* Zr6BSi2 (P-62m): ML-DFT-r2SCAN plasma energy 2.9 eV